NdAlO3 (P-1, no. 2) was studied in ML-r²SCAN+U and HSE06, where its ε∞ equals 3.45.

Within ML-r²SCANh, Ac2(SeO3)2(SeO4) (P21/c) is found to have an ε∞ of 3.14.